Estimates, from a fitted model

# ML-estimated formation enthalpy [eV/atom]; ML-estimated bulk modulus [GPa]; ML-estimated thermal conductivity [W/(m K)]; ML-estimated volume per atom [Å³]; ML-estimated linear thermal expansion coefficient [10⁻⁶/K]
iron(III) iodide | -0.30 12.8 1.11 35.6 28.2
Ta3Nb1.9Gd0.1 | -0.04 185 23.8 18.42 6.9
CeTeF | -2.94 69 2.12 23.5 15.5
Co$_{0.9}$Cu$_{0.1}$As$_{2.92}$ (Im$\bar{3}$) | -0.23 124 7.6 17.14 9.4
GaLa$_{3}$Se$_{6}$ | -1.91 61 0.97 26.9 13.2
CoS$_{0.267}$Te$_{0.623}$ | -0.28 72 3.73 17.10 13.4
Nd$_{0.3}$Gd$_{0.7}$CoO$_{2.985}$ | -2.61 182 3.67 10.80 9.5
Ag$_{9}$C$_{5}$H$_{3}$P$_{3}$S$_{7}$ | 0.06 29.3 0.78 17.52 18.1
PbRb$_{2}$O$_{2}$ | -1.35 23.9 1.03 24.8 23.8
ScS$_{2}$ | -1.80 74 4.18 19.68 11.2
indium(III) chloride | -1.40 13.4 1.69 26.5 29.6
Sn$_{3}$Os (P4$_{2}$/mnm) | -0.07 107 5.7 21.9 10.3
Ta1.7Pt0.3 (Pmma) | -0.27 231 14.7 17.45 6.4
Cu$_{0.92}$Co$_{0.621}$Os$_{1.449}$S$_{4}$ | -0.45 110 2.99 16.51 9.5
MgMoO$_{7}$Y$_{2}$ | -3.15 134 1.79 12.17 9.5
PtLu$_{2}$Na$_{2}$K$_{6}$Cl$_{16}$ | -2.11 19.3 0.68 27.6 32.5
BrCl3 | -0.15 7.0 1.06 28.9 48.0
MnCeO$_{3}$ | -2.99 138 3.44 12.09 12.0
Ta$_{2}$SiO$_{7}$ | -3.04 144 3.54 12.79 2.9
Zr7VN8 | -1.80 244 20.1 11.70 8.3
EuSb2IO4 (P4/mmm) | -1.95 62 1.98 18.24 13.7
Ge$_{0.78}$Sn$_{0.22}$ (Fd$\bar{3}$m) | 0.01 68 8.6 25.0 6.2
NbAl$_{0.93}$Cu$_{1.07}$ (P6$_{3}$/mmc) | -0.32 162 16.6 14.69 10.3
CuV$_{2}$ | 0.04 172 24.9 13.17 10.3